# Output of a DFT surrogate

AuFrSe2(2 0 1) surface in P4/mbm, tetragonal
functional: ML-r²SCAN+rVV10
IP: 4.6 eV

Zn2AuNaCl6(1 0 0) surface in Pa-3, cubic
functional: ML-DFT-r2SCAN
IP: 6.9 eV

VSr2Br6(1 0 -2) surface in P21/c, monoclinic
functional: ML-DFT-r2SCAN
IP: 5.3 eV

CsY4IrO8 in P-1, (101) surface
functional: ML-r²SCAN+rVV10
IP: 3.0 eV

SrCaZr2O6 in Cmmm, (131) surface
functional: ML-DFT-r2SCAN
IP: 5.4 eV

Rb2MnO2 in P-1, (01-1) surface
functional: ML-DFT-r2SCAN
IP: 1.4 eV

KCr2W2O3F9 in R32, (01-15) surface
functional: ML-DFT-r2SCAN
IP: 4.8 eV

Ca3SrTe4(2 2 1) surface in Cmmm, orthorhombic
functional: ML-DFT-r2SCAN
IP: 4.8 eV